Estimates for ideal, clean interfaces

surrogate r²SCAN+rVV10 gives the Sc2C(0001)/MoC(11-20) interface a work of interfacial separation of 3.37 J m-2.
surrogate r²SCAN+rVV10 predicts that the cubic ZrO2(111)/cubic C(100) interface has a work of interfacial separation of 2.41 J m-2.
surrogate r²SCAN+rVV10 predicts that the Sn(110)/NbRu(101) interface has a work of interfacial separation of 2.76 J m-2.
surrogate r²SCAN+rVV10 gives the TaP(101)/CuScS2(11-20) interface (remark: this method failed a lab check: work of separation) a work of interfacial separation of 1.37 J m-2.
surrogate r²SCAN+rVV10 gives the Ti5Si4(001)/HfC(100) interface a work of interfacial separation of 3.11 J m-2.
surrogate r²SCAN+rVV10 gives P63/mmc Ru2B3(10-11) on Pnnm In4Te3(010) (remark: this method failed a lab check: work of separation) a work of interfacial separation of 1.29 J m-2.
surrogate r²SCAN+rVV10 gives P63/mcm Zr5Al3C(10-10) on Cmcm HfSi2(021) a work of interfacial separation of 3.12 J m-2.
surrogate r²SCAN+rVV10 gives I4/mcm W5Si3(100) on P4/mmm BaNb7O9(001) a work of interfacial separation of 1.65 J m-2.
surrogate r²SCAN+rVV10 gives P21/c TaON(100) on Fm-3m CaF2(110) a work of interfacial separation of 0.96 J m-2.
surrogate r²SCAN+rVV10 predicts that Cmcm InVO4(011) on I41/a BaWO4(001) has a work of interfacial separation of 1.03 J m-2.
surrogate r²SCAN+rVV10 predicts that the CoAl(100)/Bi2O2Se(112) interface (remark: this method failed a lab check: work of separation) has a work of interfacial separation of 2.89 J m-2.
surrogate r²SCAN+rVV10 predicts that I4/mcm Ta2Ni(110) on R-3c AlF3(10-11) (remark: this method failed a lab check: work of separation) has a work of interfacial separation of 1.79 J m-2.
surrogate r²SCAN+rVV10 gives the Ga2Te5(121)/NaBr(100) interface a work of interfacial separation of 0.22 J m-2.
surrogate r²SCAN+rVV10 predicts that the HoTe(100)/Nb2C(201) interface has a work of interfacial separation of 2.13 J m-2.
surrogate r²SCAN+rVV10 predicts that Cmcm CrB(021) on Cmcm TaB(001) has a work of interfacial separation of 5.41 J m-2.
surrogate r²SCAN+rVV10 gives Pm-3n Nb3Pt(100) on Fm-3m ZrN(100) a work of interfacial separation of 3.07 J m-2.
surrogate r²SCAN+rVV10 predicts that the NiTe2(0001)/CsS(010) interface (remark: this method failed a lab check: work of separation) has a work of interfacial separation of 0.33 J m-2.
surrogate r²SCAN+rVV10 predicts that the CuAlSe2(110)/BeTe(110) interface has a work of interfacial separation of 1.17 J m-2.
surrogate r²SCAN+rVV10 gives Fm-3m K2S(110) on I-42d CuInTe2(110) a work of interfacial separation of 0.58 J m-2.
surrogate r²SCAN+rVV10 gives the InP(111)B/KErS2(0001) interface a work of interfacial separation of 0.56 J m-2.
surrogate r²SCAN+rVV10 gives the PdSi(111)/Ti2GaN(0001) interface a work of interfacial separation of 4.63 J m-2.
surrogate r²SCAN+rVV10 predicts that the Cu6Sn5(001)/Ir2P(100) interface has a work of interfacial separation of 3.37 J m-2.
surrogate r²SCAN+rVV10 predicts that the YNiSb(110)/AgAlSe2(101) interface has a work of interfacial separation of 1.54 J m-2.
surrogate r²SCAN+rVV10 predicts that the HfGe2(010)/RuAl(100) interface has a work of interfacial separation of 4.82 J m-2.